Surrogate-model predictions

* HfO2 (Pca21), Se on O's site next to Zr on Hf's site: ML-HSE06 binding energy of the complex (Se_O[2+] + Zr_Hf[0] → (Se_O-Zr_Hf)[2+], > 0 is attractive) 0.06 eV